Values estimated by a neural network for possibly hypothetical materials (not calculations).

We ran ML-r2SCAN+rVV10 on the (11-1) surface of Ga3SbAs2 [C2] (from the bulk band edges) and found that its electron affinity is 4.1 eV.
When AuGe4La2Pt3 [P-4m2] is calculated with ML-r2SCAN, the states at Fermi level with spin-orbit coupling is 0.42 per eV per atom.
We ran ML-r2SCAN+rVV10 on Si-terminated Ti3SiC2(0001) with an Au(111) overlayer and found that its spacing is 2.0 Å.
When AgAl3As2S2 [I4/m] is calculated with ML-r2SCAN+rVV10, the vibrational free energy (298 K) is -3 meV/atom.
When CrRhCl6 [C2] is calculated with ML-r2SCAN+U+rVV10, the formation energy with spin-orbit coupling is -1.2 eV/atom.
When As4MgSi2Zn [Pmm2] is calculated with ML-r2SCAN, the electron mass (along c) is 0.3 m_e.
We ran ML-r2SCAN+U on AsFeMnO6 [P42nm] (for T = 300 K) and found that its median free path (heat carriers) is 69 nm.
When C10H10CdBr2N2 [P21/c] is calculated with ML-r2SCAN+rVV10, the electron density of states mass is 7 m_e.
We ran ML-r2SCAN with spin–orbit coupling on AlBiFe2Li2O15Si4 [Imm2] and found that its valence spin splitting coefficient α is 0.068 eV Å.
When Hf4Ir3Mn [I4/mmm] is calculated with ML-r2SCAN, the volume is 17 Å³/atom.
When Sr5Te4 [I4/m] is calculated with ML-r2SCAN (remark: probably metallic, and in good metals electrons carry most of the heat), the minimum lattice thermal conductivity is 0.34 W/(m K).
We ran ML-r2SCAN+rVV10 on amorphous Hf63Si21Zr16 oxynitride with 61% N (remark: a learned potential made the glass) and found that its mean coordination of the cations is 5.5.
When AuSe3Y4 [Cmmm] is calculated with ML-r2SCAN+rVV10, the states at Fermi level is 0.59 per eV per atom.
When MgGa2Se4 [I-4] is calculated with ML-r2SCAN+rVV10, the electron mass (along c) is 0.25 m_e.
When Cu2GeNi2SnTi2 [P-4m2] is calculated with ML-r2SCAN, the reflectance (650 nm) is 47 %.
We ran ML-r2SCAN on Pd4Sn4Sr3 [I-43m] and found that its colour CIELAB (L*) is 77.